# Estimates from a network trained on simulations for real and hypothetical materials (not simulated directly)

We ran ML-r2SCAN on monoclinic Ca2Cu3Au2 (space group C2/m) and found that its interband ε2 (2 eV) is 10.0.

When trigonal Hf2MgRh2 (space group P-3m1) is calculated with ML-r2SCAN, the interband ε2 (2 eV) is 13.9.